NbRh3In2 [P4/mmm] by ML-r²SCAN => ρ(300 K) 14.6 μΩ-cm
CoPdAs₄ [P2/m, No. 10] by ML-r²SCAN => ρ(300 K) 33.8 μΩ-cm
Au₂PbP₂ [Cmcm, No. 63] by ML-PBEsol with spin–orbit coupling => ρ(300 K) 27.4 μΩ-cm
Sc₅Se₄S [P4/mmm, No. 123] by ML-PBEsol with spin–orbit coupling => ρ(300 K) 46.2 μΩ-cm
HfMoGe [P-62m] by ML-GGA-PBEsol => ρ(300 K) 74 μΩ-cm
Y₂ScFeCu [P3̄m1, No. 164] by ML-r²SCAN => ρ(300 K) 81 μΩ-cm
GaIr₂Ge₂ [I4/mmm, No. 139] by ML-r²SCAN => ρ(300 K) 27.5 μΩ-cm
Sr₁₁Ga₆Ni₆Ag₂Hg₆ [Fmm2, No. 42] by ML-r²SCAN => ρ(300 K) 74 μΩ-cm